Within ML-r²SCAN, cubic CoHfRuSc (F-43m, No. 216) is found to have an ε_2^inter(1.25 eV) of 22.4. hexagonal CaS6Ta3 (P63/mcm, No. 193) was studied in ML-r²SCAN, where its ε_2^inter(1.25 eV) equals 0.157. tetragonal AuCdTiZr (P4mm, No. 99) was studied in ML-r²SCAN, where its ε_2^inter(1.25 eV) equals 29.4. Mg2Ga4AgPt (Amm2) was studied in ML-r²SCAN, where its ε_2^inter(1.25 eV) equals 32.5. orthorhombic ordered Ba1.5Sr1.5Au2 (Amm2, No. 38) was studied in ML-r²SCAN, where its ε_2^inter(1.25 eV) equals 25.8. Within ML-r²SCAN, PaV2Si2P (P4/mmm) is found to have an ε_2^inter(1.25 eV) of 28.9. Within ML-r²SCAN, K9Li2Bi (P4/mmm) is found to have an ε_2^inter(1.25 eV) of 5.33. Within ML-r²SCAN, hexagonal In3SrTa (P63/mmc, No. 194) is found to have an ε_2^inter(1.25 eV) of 22.6. Within ML-r²SCAN, Ca4Cu4Sn4Rh5 (Pmma) is found to have an ε_2^inter(1.25 eV) of 27.4. tetragonal LaRhSbSe (P4/nmm, No. 129) was studied in ML-r²SCAN, where its ε_2^inter(1.25 eV) equals 12.3. tetragonal ordered Ge1.5Sn0.5Mn (P4/mmm, No. 123) was studied in ML-r²SCAN, where its ε_2^inter(1.25 eV) equals 44.6. orthorhombic Al4Cu16Ni5Zn9 (Pmmm, No. 47) was studied in ML-r²SCAN, where its ε_2^inter(1.25 eV) equals 16.0. Within ML-r²SCAN, orthorhombic Ca3Rh4Sn4 (Immm, No. 71) is found to have an ε_2^inter(1.25 eV) of 26.2. Within ML-r²SCAN, monoclinic Ag3Ga3NbTa (Cm, No. 8) is found to have an ε_2^inter(1.25 eV) of 27.0. Within ML-r²SCAN, CrZn3 (Pmmn) is found to have an ε_2^inter(1.25 eV) of 29.0. Within ML-r²SCAN, YRu4P2 (P42/mnm) is found to have an ε_2^inter(1.25 eV) of 36.4. tetragonal AlHf2Ni2Pd2Sn (P-4m2, No. 115) was studied in ML-r²SCAN, where its ε_2^inter(1.25 eV) equals 21.3. hexagonal Au4Ir2Mg (P63/mmc, No. 194) was studied in ML-r²SCAN, where its ε_2^inter(1.25 eV) equals 30.7. Within ML-r²SCAN, rhombohedral Al2Pt7Sr3 (R-3m, No. 166) is found to have an ε_2^inter(1.25 eV) of 33.0. Within ML-r²SCAN, hexagonal Au3Ga9In3La9Pt13Rh2 (P-6, No. 174) is found to have an ε_2^inter(1.25 eV) of 28.1. Within ML-r²SCAN, Ti12GaSn3 (Pmmm) is found to have an ε_2^inter(1.25 eV) of 30.8. Within ML-r²SCAN, hexagonal AuMnNb4O2 (P-6m2, No. 187) is found to have an ε_2^inter(1.25 eV) of 38.6. tetragonal AcAu4Sr2Zn3 (P-4m2, No. 115) was studied in ML-r²SCAN, where its ε_2^inter(1.25 eV) equals 27.6. Within ML-r2SCAN+rVV10, hexagonal Ag3Bi2Se10SnZn3 (P-6m2, No. 187) is found to have an ε_2^inter(1.25 eV) of 3.36. Within ML-r²SCAN, cubic Al4CaSc (F-43m, No. 216) is found to have an ε_2^inter(1.25 eV) of 21.1. monoclinic N2PdPt2Sr (Cm, No. 8) was studied in ML-r²SCAN, where its ε_2^inter(1.25 eV) equals 15.3. Within ML-r²SCAN, triclinic Ga16La3Mg10Rh3Y6 (P1, No. 1) is found to have an ε_2^inter(1.25 eV) of 35.2. Within ML-r²SCAN, Mg9Cu3Ag2Pd2 (I4/mmm) is found to have an ε_2^inter(1.25 eV) of 13.7. trigonal BaMgPd2Zn2 (P-3m1, No. 164) was studied in ML-r²SCAN, where its ε_2^inter(1.25 eV) equals 25.2. Within ML-r²SCAN, GdNb4Se8 (P63/mmc) is found to have an ε_2^inter(1.25 eV) of 2.41. orthorhombic Ba2GeOSr (Imma, No. 74) was studied in ML-r2SCAN+rVV10, where its ε_2^inter(1.25 eV) equals 9.4. orthorhombic As12Ca9Rh8Y3 (Cmcm, No. 63) was studied in ML-r2SCAN+rVV10, where its ε_2^inter(1.25 eV) equals 16.1.